Estimated by a model fitted to DFT

SiC (silicon carbide) (No. 186), diffusion of the I_{C}-Vac_{C} complex, 4H, charge state -1 by ML-predicted r2SCAN meta-GGA → migration barrier 4.53 eV
Al2O3 (C2/m), P migration by the interstitial mechanism, θ-phase, charge +1 by ML-r2SCAN meta-GGA → migration barrier 0.64 eV
ZrO2 (P21/c), Fe migration by the vacancy mechanism, monoclinic, on Zr's site, paired with a vacancy of Zr, charge 0 by ML-r2SCAN meta-GGA → migration barrier 2.98 eV
ZnTe (zinc telluride) (No. 216), diffusion of the As_{Te}-Vac_{Te} complex, zinc-blende, charge state +3 by ML-r2SCAN meta-GGA → migration barrier 1.38 eV
BN (P63/mmc), Cu migration by the interstitial mechanism, hexagonal, charge -1 by ML-r2SCAN meta-GGA → migration barrier 0.15 eV
HfO2 (hafnium oxide) (No. 29), diffusion of the B_{Hf}-Vac_{Hf} complex, polar orthorhombic, charge state -5 by ML-estimated HSE06 hybrid DFT → migration barrier 2.22 eV
Ge (germanium) (No. 227), diffusion of interstitial titanium, diamond-cubic, charge state +4 by surrogate r2SCAN meta-GGA → migration barrier 1.11 eV